Machine-learning estimates, not calculations

Crystal	Case	Theory	Remark	Depth of the 0/-1 level below the CBM [eV]
baddeleyite-type HfO2	complex of interstitial Fe and the Cu-on-Hf substitution at nearest-neighbour separation	ML-HSE06	shallow levels aren't counted	2.85